# Approximate values from a learned model for real and hypothetical materials (not calculations)

Mg8Pd2Pt (C2/m)
functional: ML-DFT-PBEsol
electron-phonon resistivity at 300 K: 9 micro-ohm cm

Mo (Im-3m), dilute Al solute
functional: ML-DFT-r2SCAN
solution energy relative to the elemental solute: -0.7 eV